Source of all values: a machine-learned model estimating the named method's output, not calculations or measurements. Some random noise has been added.

Question: For Re at a site normally held by Si as a nearest neighbour of a vacant N site in Si3N4, what is the association energy (energy released on pairing, with all species neutral) in surrogate HSE06? Answer: 4.9 eV.
The entry for the O monovacancy immediately neighbouring As substituting for O in TiO2 (I41/amd) (remark: all defects neutral) records the surrogate HSE06 defect-pair binding energy as about 2.27 eV.
Modelling N at an interstitial site added to the vacancy-dopant cluster Ga3V in Ge (remark: all defects neutral) with surrogate HSE06, one finds that the stepwise interstitial binding energy is 4.7 eV.
With exchange and correlation described by surrogate HSE06, the pairing energy (isolated neutral defects minus neutral pair, positive if bound) for the nearest-neighbour pair of substitutional La on the Ge site and the Ca-on-Ge substitution in SiGe (F-43m) is 1.49 eV.
The surrogate r2SCAN result for the relaxed separation energy per unit area of Zn(0001) on Al-ended 211 MAX-type Ti2AlC(0001) with 0.44 ML of O trapped beneath the film (remark: not checked against measurements) is about 0.7 J/m2.
Our surrogate HSE06 estimate of the binding energy (cost of moving the two defects far apart, all species neutral) for the Mg_W substitutional defect and substitutional Se on the S site on neighbouring sites in bulk 2H-WS2 is 0.3 eV.
The surrogate HSE06 functional places the pair stabilization energy (energy saved by combining two neutral defects into a neutral complex) for Na occupying one Si site and a single Ti interstitial side by side in silicon at 2.94 eV.
Surrogate HSE06 predicts the binding energy (drop in energy from two distant neutral defects to one neutral pair) for an adsorbed Al atom immediately neighbouring the W_Mo substitutional defect in monolayer MoS2 to be 1.5 eV.
Note on Be occupying one Si site at the interface of Er on SiGe(001) (remark: an idealized interface): dopant segregation energy (best interface site relative to the semiconductor interior, negative if the interface is preferred) with surrogate r2SCAN is -1.0 eV.
Surrogate HSE06 | the 1NN complex of an interstitial Ti atom with the Sb_O substitutional defect in Al2O3 (R-3c) | neutral-pair binding energy (positive when the pair is more stable than its separate neutral parts) | about 5.5 eV
Evaluating the segregation energy (energy change on moving the dopant from inside the semiconductor to its most stable interface site) for an interstitial C atom sitting between the TiSi2 (C54) film and the SiGe(110) surface (remark: an idealized interface) with surrogate r2SCAN gives about -2.93 eV.
Surrogate r2SCAN | one Zn atom in an interstitial position at the interface of Ge(001) with an overlayer of La (remark: an idealized interface) | segregation energy (minimum dopant energy over interface sites minus its energy within the semiconductor) | -2.9 eV
Property: interfacial work of separation (both surfaces relaxed, impurity retained by the one that binds it more strongly); system: Cu(111) in contact with TiO2(110) (rutile structure) across an interface containing N at 1/2 monolayer coverage (remark: this method failed a lab check: a work of adhesion's change between two substrates); surrogate r2SCAN+rVV10 value: about 0.45 J/m².
Based on surrogate HSE06, the cluster binding energy (isolated neutral vacancy and dopants minus the neutral cluster) for a dopant-vacancy complex of composition SeAlV in silicon is estimated at 4.3 eV.
The value we adopt for the surrogate HSE06 defect binding energy (pair and separate parts all uncharged, positive means bound) of a complex of the vanadium interstitial and Re on the Ga sublattice at nearest-neighbour separation in wurtzite GaN is 2.18 eV.
